According to ML-r2SCAN, HfTa5Mn6 in No. 65 has an estimated band gap of 0.00 eV.